A fitted model's guesses (not calculations).

## hexagonal CsGa3(SeO3)2F6 (P6_3mc)
ML-HSE06 hybrid DFT results
predicted band gap: 6.7 eV

## tetragonal Ca11CdO12 (P4/mmm)
ML-HSE06 hybrid DFT results
predicted band gap: 4.3 eV

## triclinic PuP2ClO8 (P-1)
ML-HSE06 hybrid DFT results
predicted band gap: 2.0 eV

## orthorhombic zinc molybdate (ZnMoO4) (Pnma)
ML-HSEsol results
predicted band gap: 5.0 eV

## monoclinic AgNb2Ir3Sb3 (Cc)
ML-HSE06 hybrid DFT results
predicted band gap: 0.7 eV

## trigonal Rb4NaMg3F12 (P3m1)
ML-HSE06 hybrid DFT results
predicted band gap: 0.0 eV

## cubic CsKNaPO4 (P2_13)
ML-HSE06 hybrid DFT results
predicted band gap: 6.0 eV

## monoclinic ordered Sr0.5Ca0.5SnTe2 (P2/m)
ML-HSE06 hybrid DFT results
predicted band gap: 1.5 eV

## GeSb2O7 (P42/m)
ML-HSE06 hybrid DFT results
predicted band gap: 2.7 eV

## triclinic ordered Ga0.5Al1.5Te3 (P1)
ML-G0W0 with spin-orbit coupling results
predicted band gap: 2.0 eV

## tetragonal MgTi3ZnO8 (P-42m)
ML-DD-r2SCANH with spin-orbit coupling results
predicted band gap: 5.1 eV

## monoclinic AlGe3N (Cc)
ML-HSE06 hybrid DFT results
predicted band gap: 0.9 eV

## orthorhombic K8Nb3AsS6O32 (Cmme)
ML-HSE06 hybrid DFT results
predicted band gap: 4.3 eV

## monoclinic Ba11Sm6Se4O28 (C2/m)
ML-HSE06 hybrid DFT results
remark: 4f levels left out
predicted band gap: 4.0 eV

## orthorhombic ordered Na0.5Li0.5TlSnO4 (Pnma)
ML-HSE06 hybrid DFT results
predicted band gap: 2.1 eV

## tetragonal Zn3BeSe4 (I-42m)
ML-G0W0 with spin-orbit coupling results
predicted band gap: 3.3 eV

## triclinic Co10H9NO3Se (P-1)
ML-HSE06 hybrid DFT results
predicted band gap: 2.4 eV

## EuTc2O5 (Pbam)
ML-HSE06 hybrid DFT results
predicted band gap: 0.6 eV

## hexagonal ZrNbIn (P6_3/mmc)
ML-HSE06 hybrid DFT results
predicted band gap: 0.0 eV

## rhombohedral Cd2In10PtSe2S10 (R-3m)
ML-HSE06 hybrid DFT results
predicted band gap: 0.8 eV

## rhombohedral KTcF6 (R-3m)
ML-HSE06 hybrid DFT results
predicted band gap: 1.8 eV

## LuGa3O6 (Pca21)
ML-HSE06 hybrid DFT results
predicted band gap: 4.5 eV

## tetragonal SrCa2Ti2O7 (I4/mmm)
ML-HSE06 hybrid DFT results
predicted band gap: 3.4 eV

## rhombohedral Rb9ScMo6O24 (R-3)
ML-HSE06 hybrid DFT results
predicted band gap: 5.7 eV